Machine-learning estimates, not calculations

quartz (silicon dioxide) (space group P3<sub>2</sub>21, No. 154), nitrogen–barium defect pair (N<sub>O</sub>–Ba<sub>Si</sub>) / surrogate HSE06 / E<sub>b</sub> for neutral defects (energy released on pairing): 2.79 eV
InGaZnO4 (space group P2/m), Li on Zn's site next to Te on O's site, an ordered alloy / ML-predicted HSE06 / E<sub>b</sub> for n-type limit, E<sub>F</sub> = E<sub>c</sub> (energy released on pairing): 0.33 eV
monoclinic hafnium dioxide (space group P2<sub>1</sub>/c, No. 14), hydrogen–silicon defect pair (H<sub>i</sub>–Si<sub>O</sub>) / ML-estimated HSE06 / E<sub>b</sub> for Si<sub>O</sub><sup>+6</sup> + H<sub>i</sub><sup>+1</sup> → (Si<sub>O</sub>–H<sub>i</sub>)<sup>+7</sup> (energy released on pairing): -1.27 eV
4H-SiC (space group P63mc), B on C's site next to Be on C's site / ML-HSE06 / E<sub>b</sub> for p-type limit, E<sub>F</sub> = E<sub>v</sub> (energy released on pairing): 1.17 eV
C (space group Fd-3m), Mn on C's site next to S on C's site / estimated HSE06 / E<sub>b</sub> for Mn<sub>C</sub><sup>-1</sup> + S<sub>C</sub><sup>0</sup> → (Mn<sub>C</sub>–S<sub>C</sub>)<sup>-1</sup> (energy released on pairing): 2.88 eV
zircon-type hafnium orthosilicate, diffusion of interstitial palladium, 3+ charge state / ML-estimated HSE06 / migration barrier: 0.95 eV
zinc-blende gallium(III) phosphide (space group F-43m, No. 216), zinc–manganese defect pair (Zn<sub>Ga</sub>–Mn<sub>Ga</sub>) / estimated HSE06 / E<sub>b</sub> for Mn<sub>Ga</sub><sup>-1</sup> + Zn<sub>Ga</sub><sup>-1</sup> → (Mn<sub>Ga</sub>–Zn<sub>Ga</sub>)<sup>-2</sup> (energy released on pairing): -0.3 eV
bixbyite In2O3 (space group Ia-3), Sn on In's site next to interstitial C / estimated HSE06 / E<sub>b</sub> for Sn<sub>In</sub><sup>+1</sup> + C<sub>i</sub><sup>+2</sup> → (Sn<sub>In</sub>–C<sub>i</sub>)<sup>+3</sup> (energy released on pairing): -0.4 eV
beta-gallia, nitrogen–tin defect pair (N<sub>i</sub>–Sn<sub>Ga</sub>) / ML-predicted HSE06 / E<sub>b</sub> for neutral defects (energy released on pairing): 1.9 eV
zinc-blende indium(III) phosphide, gallium–aluminum defect pair (Ga<sub>In</sub>–Al<sub>In</sub>) / ML-estimated HSE06 / E<sub>b</sub> for E<sub>F</sub> = E<sub>v</sub> + E<sub>g</sub>/2 (energy released on pairing): -0.04 eV
cubic Sc2O3 (space group Ia-3), Ca on Sc's site next to F on O's site / ML-predicted HSE06 / E<sub>b</sub> for Ca<sub>Sc</sub><sup>-1</sup> + F<sub>O</sub><sup>0</sup> → (Ca<sub>Sc</sub>–F<sub>O</sub>)<sup>-1</sup> (energy released on pairing): 0.25 eV
BN (space group P63/mmc), Bi migration by the interstitial mechanism, hexagonal, charge +1 / ML-r²SCAN / migration barrier: 0.19 eV